Estimated by a model fitted to DFT

Task: estimate the ML-hybrid DFT (HSE06) result for a defect pair of an Ag substitutional on Cu and a B substitutional on Cu in cuprite cuprous oxide (remark: shallow levels aren't counted).
Answer: trap level Et − Ev (1+/0) 1.3 eV

Task: estimate the estimated DFT (r2SCAN) result for Ta migration by the interstitial mechanism in CaF2 [Fm-3m] (fluorite-type, charge +5).
Answer: migration barrier 3.15 eV

Task: estimate the ML-estimated hybrid DFT (HSE06) result for Li on Zr's site next to a vacancy of O in monoclinic ZrO2 [P21/c].
Answer: Eb (positive if bound) for (Li_Zr–V_O)′′ from Li_Zr′′′ + V_O^• 1.29 eV

Q: What does ML-estimated hybrid DFT (HSE06) give for a defect pair of a Ti substitutional on Ga and interstitial Ga in gallium antimonide?
A: The Eb (positive if bound) for EF at the VBM is -0.14 eV.

Q: What does ML-predicted hybrid DFT (HSE06) give for a defect pair of a Cl substitutional on C and a Sn substitutional on Si in beta-silicon carbide (remark: shallow levels aren't counted)?
A: The trap level Et − Ev (3+/2+) is 1.28 eV.

Task: estimate the ML-estimated DFT (r2SCAN) result for Ge hopping between interstitial positions in rhombohedral lithium tantalate [R3c, No. 161] (q=0).
Answer: migration barrier 0.8 eV

Q: What does surrogate hybrid DFT (HSE06) give for I on Te's site next to Y on Cd's site in zinc-blende CdTe [F-43m]?
A: The Eb (positive if bound) for neutral pair from neutral constituents is -0.01 eV.

Q: What does ML-DFT (r2SCAN) give for Cd hopping between interstitial positions in magnesium oxide (q=+2)?
A: The migration barrier is 0.88 eV.